Task: estimate the ML-DD-RSH-CAM result for Cl on O's site in CsNaLaNbO5 (P4/nmm) (remark: further charges may be stable).
Answer: (0/1+) thermodynamic transition level above the valence band edge 5.09 eV

Q: What does ML-r²SCAN give for the ZrO2–largely disordered LaRe interface, with 4.5 O/nm² at the interface (remark: a learned potential made the glass; this method failed a lab check)?
A: The effective work function is 3.37 eV.

Q: What does ML-r2SCAN+rVV10 give for a (100)-oriented surface of Np7SnSbAs7 (No. 225)?
A: The surface energy per unit area is 0.95 J m-2.

Task: estimate the ML-r²SCAN result for Ta at infinite dilution in Nb (No. 229).
Answer: E_sol relative to the pure solute element -0.01 eV

Task: estimate the ML-r²SCAN result for Rh at infinite dilution in Pt (No. 225).
Answer: E_sol relative to the pure solute element -0.20 eV

Task: estimate the ML-HSE result for Fr3Br2Cl (No. 139).
Answer: estimated E_gap 5.04 eV

Task: estimate the ML-r2SCAN+rVV10 result for Fm-3m Xe(111) on P63/mmc WSe2(0001) (remark: this method failed a lab check).
Answer: work of separation (WoS) 0.17 J m-2

Task: estimate the ML-DD-r2SCANH with spin-orbit coupling result for Rb5KCl6 (No. 12).
Answer: estimated E_gap 8.91 eV

Q: What does ML-r2SCAN and r2SCAN+rVV10 give for Si7PoGe7S23 (No. 14)?
A: The static ε_r is 8.8.

Q: What does ML-r²SCAN give for HgZn7Se4S4 (P-42m)?
A: The static ε_r is 10.4.

Task: estimate the ML-r2SCAN+rVV10 with HSE06 band edges result for I4/mmm MoSi2(110) on Fm-3m HfO2(111) (remark: this method failed a lab check).
Answer: barrier height Φ_Bn 1.69 eV

Task: estimate the ML-r2SCAN+U result for the (11-20) surface of Mg2SiO4 (P-3m1) (from the bulk band edges).
Answer: IP 6.61 eV